All results below come from a machine-learned surrogate that estimates what the named method would give; none is a calculation or measurement. Some random noise has been added.

The predicted Eb for neutral defects (> 0 is attractive) for a substitutional niobium impurity adjacent to tantalum in an interstitial position in elemental silicon, using ML-estimated HSE06, is about 1.7 eV.
For reference, the ML-estimated HSE06 complex binding energy (neutral defects, > 0 is attractive) for interstitial Fe next to interstitial Pt in diamond cubic Si (Fd-3m) is about 0.9 eV.
The table lists the ML-estimated r²SCAN relaxed adhesion energy (work per area to split the interface, minimized over which surface keeps the impurity) for the Ag(001)/Si-terminated V3Si(111) interface after the addition of N at 4.4 atoms per nm² (remark: not checked against measurements) as 1.2 J m-2.
Question: For W2C(111) covered first with 0.17 ML of B and then with RuAl(110) (remark: this method has passed no lab check, and failed one on pairs that react), what is the relaxed film-substrate work of separation in ML-estimated r²SCAN+rVV10? Answer: 4.1 J m-2.
The ML-estimated r²SCAN prediction for the segregation energy (minimum dopant energy over interface sites minus its energy within the semiconductor) of Bi on a host lattice site at the interface of Cr3Si (A15) on Si(001) (remark: an idealized interface) is -0.6 eV.
The value we adopt for the ML-estimated r²SCAN+rVV10 relaxed separation work (lower of the values for leaving the impurity on the film or on the substrate) of the In(101)-on-VN(001) interface carrying 12.7 atoms of C per square nanometre (remark: this method has passed no lab check, and failed one on pairs that react) is 0.27 J m-2.
For Cd on Ge's site next to Ru on Si's site in zinc-blende SiGe (F-43m, an ordered alloy), we find the ML-estimated HSE06 binding energy for neutral defects (positive if bound) to be about 0.52 eV.
Within ML-estimated r²SCAN, the segregation energy (dopant energy at the best interface site minus that inside the semiconductor) for the Hf_i defect at the Zr5Ge3 (Mn5Si3 type)/Ge(110) interface (remark: an idealized interface) comes to -3.74 eV.
We consider a single Ti interstitial sitting between the Er film and the Si(001) surface (remark: an idealized interface), for which the ML-estimated r²SCAN dopant segregation energy (best interface site relative to the semiconductor interior, negative if the interface is preferred) is about -1.32 eV.
For a system consisting of a vacancy decorated with two As and two Se on adjacent substitutional sites in Si (remark: all defects neutral), the ML-estimated HSE06 cumulative binding energy is 9.14 eV.
The ML-estimated r²SCAN work of separation (relaxed separated slabs minus the joined interface, per unit area, with the impurity on its preferred side) for the TiAl(101)/CaO(001) junction incorporating an amount of Cl equivalent to 0.10 ML (remark: not checked against measurements) is about 0.14 J m-2.
ML-estimated HSE06 | the defect in diamond cubic silicon made by adding an interstitial Ag atom to a vacancy whose nearest neighbours include three Ge | incremental binding energy (separate cluster and interstitial minus the combined complex, all neutral) | 4.5 eV
The ML-estimated HSE06 result for the association energy (neutral defects, > 0 is attractive) of the Cl-S pair (Cl_O–S_i) in rhombohedral lanthanum aluminate is 3.0 eV.
